Li2MgSiO2Se2 (No. 7) by ML-HSE06 hybrid DFT → predicted band gap 4.22 eV
CsBiGeS3 (C2/m) by ML-HSE06 hybrid DFT → predicted band gap 2.01 eV
Li2TbPuOS3 (No. 8) by ML-HSE06 hybrid DFT (remark: 4f levels left out) → predicted band gap 2.35 eV
Na4P4O8C4H4·4H2O (No. 2) by ML-HSE06 hybrid DFT → predicted band gap 6.64 eV
CaLa9Cr5Ti5O30 (R3m) by ML-HSE06 hybrid DFT → predicted band gap 1.16 eV
ScAl2MoO6 (No. 68) by ML-HSE06 hybrid DFT → predicted band gap 3.38 eV
BeAlSiO3N (P21/m) by ML-GW (G₀W₀@r²SCAN) → predicted band gap 7.72 eV
RhIrPt (No. 119) by ML-HSE06 hybrid DFT → predicted band gap 0.00 eV
SrAlSiH (No. 156) by ML-HSE06 hybrid DFT → predicted band gap 1.20 eV
CsY(NH2)4 (C2/c) by ML-HSE06 hybrid DFT → predicted band gap 4.12 eV
Ba8ZnSn2 (No. 12) by ML-HSE06 hybrid DFT → predicted band gap 0.00 eV
MgSc6Ge8 (Fm-3m) by ML-HSE06 hybrid DFT → predicted band gap 0.00 eV
Hf3Ti3Ga2Sn2 (I41/amd) by ML-HSE06 hybrid DFT → predicted band gap 0.00 eV
C6H22InN4O8 (No. 2) by ML-HSE06 hybrid DFT → predicted band gap 6.08 eV
TlCoInCl6 (No. 5) by ML-HSE06 hybrid DFT → predicted band gap 3.82 eV
Rb2WF6 (No. 225) by ML-HSE06 hybrid DFT → predicted band gap 2.19 eV
Ni7TeS12 (No. 12) by ML-HSE06 hybrid DFT → predicted band gap 0.00 eV
Li2HoHfCu3S6 (P1) by ML-DD-r²SCANH with spin-orbit coupling (remark: 4f levels left out) → predicted band gap 2.44 eV
Y2Zr4Te12Pb3 (No. 6) by ML-HSE06 hybrid DFT → predicted band gap 0.00 eV
PaTaO5 (Pmma) by ML-HSE06 hybrid DFT → predicted band gap 3.96 eV
Rb2LiYbF6 (No. 148) by ML-HSE06 hybrid DFT → predicted band gap 6.27 eV
IrP2O5 (P-1) by ML-DD-RSH-CAM with spin-orbit coupling → predicted band gap 4.15 eV
NiTeF6 (No. 148) by ML-HSE06 hybrid DFT → predicted band gap 4.66 eV
Ac6Pt13Se3S8 (No. 166) by ML-HSE06+D3 → predicted band gap 0.23 eV
Cs12ZnCdSb4Te2 (No. 166) by ML-HSE06 hybrid DFT → predicted band gap 1.45 eV
CsTaTe3O12 (R-3) by ML-HSE06 hybrid DFT → predicted band gap 3.81 eV
GdVO2(SeO3)2 (P21/m) by ML-GW (G₀W₀@r²SCAN) → predicted band gap 4.00 eV
AuMn3ZnF11 (No. 5) by ML-HSE06 hybrid DFT → predicted band gap 1.47 eV
BeF2 (No. 140) by ML-HSE06 hybrid DFT → predicted band gap 10.27 eV
Ge(PO4)F (No. 62) by ML-HSE06 hybrid DFT → predicted band gap 5.58 eV
RbCrOsSe6 (No. 74) by ML-HSE06 hybrid DFT → predicted band gap 0.49 eV
ReSeSCl4 (I-4) by ML-HSE06 hybrid DFT → predicted band gap 3.07 eV